Values estimated by a neural network for materials that may not exist (not simulated directly).

| Formula | Method | Remark | Valence band step from the second layer to the first layer [eV] |
|---|---|---|---|
| ZnS0.125Se0.875/InP on InP(001) | ML-HSE06 with spin–orbit coupling | this method failed a lab check | -0.26 |
| InGaAs (In content 62.5%)/Hg0.5Cd0.5S0.6875Se0.3125 heterostructure grown on In0.75Al0.25As(001) | ML-HSE06 with spin–orbit coupling | this method failed a lab check | 0.70 |
| CdS/Cd0.5Mg0.5S0.3125Se0.6875 heterostructure grown on GaAs(001) | ML-HSE06 with spin–orbit coupling | this method failed a lab check | -0.16 |
| SiGe (Ge content 3.125%)/Si heterostructure grown on Si0.375Ge0.625(001) | ML-HSE06 with spin–orbit coupling | this method failed a lab check | 0.01 |
| InAlSb (In content 18.75%)/InAlP (In content 62.5%) heterostructure grown on GaSb(001) | ML-HSE06 with spin–orbit coupling | this method failed a lab check | 0.64 |
| Al0.5625Ga0.4375As0.625P0.375/SiGe (Ge content 75%) heterostructure grown on In0.125Al0.875As(001) | ML-HSE06 with spin–orbit coupling | this method failed a lab check | -0.83 |
| In0.4375Ga0.5625As0.5P0.5/InSb on InP(110) | ML-HSE06 with spin–orbit coupling | this method failed a lab check | -1.28 |
| In0.75Ga0.25As0.75Sb0.25/In0.5Al0.5As0.875Sb0.125 on InAs0.875P0.125(001) | ML-HSE06 with spin–orbit coupling | this method failed a lab check | 0.28 |
| Zn0.875Cd0.0625Mg0.0625S/Al0.75Ga0.25As0.125P0.875 heterostructure grown on Al0.3125Ga0.6875P(001) | ML-HSE06 with spin–orbit coupling | this method failed a lab check | -0.89 |
| HgZnS (Hg content 37.5%)/ZnMgS (Zn content 12.5%) heterostructure grown on Zn0.1875Mg0.8125S(001) | ML-HSE06 with spin–orbit coupling | this method failed a lab check | 1.11 |
| GaN/In0.25Al0.5625Ga0.1875N heterostructure grown on AlN(0001) | ML-HSE06 with spin–orbit coupling | this method failed a lab check | 0.05 |
| Zn0.875Cd0.125Se/GaAs0.5P0.5 on GaAs(001) | ML-HSE06 with spin–orbit coupling | this method failed a lab check | -0.69 |
| HgMgTe (Hg content 68.75%)/MgTe heterostructure grown on CdTe(001) | ML-HSE06 with spin–orbit coupling | this method failed a lab check | 0.82 |
| GaAs/Si heterostructure grown on GaP(110) | ML-HSE06 with spin–orbit coupling | this method failed a lab check | 0.51 |
| In0.1875Al0.75Ga0.0625N/Al0.8125Ga0.1875N on ZnO(0001) | ML-HSE06 with spin–orbit coupling | this method failed a lab check | 0.05 |
| GaAsP (P content 25%)/InGaAs (In content 25%) heterostructure grown on In0.25Al0.75As(001) | ML-HSE06 with spin–orbit coupling | this method failed a lab check | 0.01 |
| In0.8125Al0.125Ga0.0625As/In0.0625Ga0.9375P0.25Sb0.75 on InAs0.125P0.875(001) | ML-HSE06 with spin–orbit coupling | this method failed a lab check | -0.54 |
| ZnCdSe (Zn content 68.75%)/Zn0.5625Mg0.4375Se0.75Te0.25 heterostructure grown on Zn0.6875Cd0.3125S(110) | ML-HSE06 with spin–orbit coupling | this method failed a lab check | -0.16 |
| AlAsSb (Sb content 62.5%)/Hg0.5Zn0.5S0.3125Se0.6875 heterostructure grown on ZnSe(110) | ML-HSE06 with spin–orbit coupling | this method failed a lab check | 0.94 |
| Hg0.375Zn0.625S0.9375Te0.0625/Zn0.75Mg0.25S0.5Se0.5 heterostructure grown on Zn0.875Cd0.125Se(001) | ML-HSE06 with spin–orbit coupling | this method failed a lab check | 0.30 |
| Al0.0625Ga0.9375As0.5Sb0.5/AlAsSb (Sb content 87.5%) heterostructure grown on GaAs0.0625Sb0.9375(001) | ML-HSE06 with spin–orbit coupling | this method failed a lab check | 0.33 |
| In0.125Al0.8125Ga0.0625N/Al0.375Ga0.625N on AlN(10−10) | ML-HSE06 with spin–orbit coupling | this method failed a lab check | -0.18 |
| InAs/Al0.4375Ga0.5625As0.25Sb0.75 heterostructure grown on GaSb(001) | ML-HSE06 with spin–orbit coupling | this method failed a lab check | -0.34 |
| In0.1875Ga0.8125As0.5625P0.4375/AlAs heterostructure grown on GaP(001) | ML-HSE06 with spin–orbit coupling | this method failed a lab check | 0.41 |